Calculated results with some random noise added

formula  system  theory  remark  result
monoclinic HfO2  nearest-neighbour pair of Y on the Hf sublattice and Sr at a site normally held by Hf  approximate HSE06  the host may rearrange around Sr_Hf–Y_Hf(0); the host may rearrange around Sr_Hf(0)  binding energy for all-neutral constituents 0.79 eV
4H-SiC  substitutional chlorine on the carbon sublattice next to scandium at a silicon site  approximate HSE06  -  charge-conserving binding energy for Cl_C(0) + Sc_Si(-1) → Cl_C–Sc_Si(-1) 1.22 eV